Surrogate-model predictions

| Compound | Functional | Remark | W<sub>sep</sub> [J/m^2] |
|---|---|---|---|
| TaB (010) (Cmcm)/Ca<sub>2</sub>Ge (100) (Pnma) | ML-estimated r²SCAN+rVV10 | this method failed a lab check: work of separation | 1.7 |
| Ni<sub>2</sub>Si (100) (Pnma)/HfO<sub>2</sub> (001) (P4<sub>2</sub>/nmc) | ML-estimated r²SCAN+rVV10 | this method failed a lab check: work of separation | 1.62 |
| AuZn (111) (Pm-3m)/Nb (100) (Im-3m) | ML-estimated r²SCAN+rVV10 | - | 3.61 |
| Hf (10-10) (P6<sub>3</sub>/mmc)/Si (111) (Fd-3m) | ML-estimated r²SCAN+rVV10 | this method failed a lab check: work of separation | 3.66 |
| Pm-3m TaIr3(110) on Ibam V6Si5(011) | ML-estimated r²SCAN+rVV10 | - | 4.89 |
| Mo (110)–wurtzite-type AlN (10−10) interface | ML-estimated r²SCAN+rVV10 | this method failed its lab check | 3.13 |
| Pt(111) on NbB(010) (CrB structure) | ML-estimated r²SCAN+rVV10 | this method has passed no lab check, and failed one on pairs that react | 5.46 |
| BAs (110) (F-43m)/KLaTe<sub>2</sub> (10-14) (R-3m) | ML-estimated r²SCAN+rVV10 | - | 0.57 |
| Pd<sub>2</sub>B (010) (Pnnm)/TeO<sub>2</sub> (101) (P4<sub>1</sub>2<sub>1</sub>2) | ML-estimated r²SCAN+rVV10 | this method failed a lab check: work of separation | 1.39 |
| BiNbO<sub>4</sub> (100) (Pnna)/HfO<sub>2</sub> (011) (Pbca) | ML-estimated r²SCAN+rVV10 | - | 1.8 |
| LiTl (100) (Pm-3m)/Mo<sub>2</sub>N (001) (I4<sub>1</sub>/amd) | ML-estimated r²SCAN+rVV10 | - | 1.83 |
| TiO (20-1) (C2/m)/SnF<sub>4</sub> (001) (I4/mmm) | ML-estimated r²SCAN+rVV10 | this method failed a lab check: work of separation | 1.78 |
| RbH (110) (Fm-3m)/AlAs (110) (F-43m) | ML-estimated r²SCAN+rVV10 | - | 1.22 |
| ScAlN<sub>2</sub> (010) (Pmc2<sub>1</sub>) [wurtzite (10-10)]/HfZrO<sub>4</sub> (001) (P2<sub>1</sub>) [ferroelectric hafnia (100)] | ML-estimated r²SCAN+rVV10 | - | 2.13 |
| CoAl(110) on ZnTiO3(0001) (ilmenite structure) | ML-estimated r²SCAN+rVV10 | this method failed a lab check: a work of adhesion's change between two substrates | 1.07 |
| Ru<sub>4</sub>Si<sub>3</sub> (001) (Pnma)/ZrB<sub>12</sub> (100) (Fm-3m) | ML-estimated r²SCAN+rVV10 | - | 3.65 |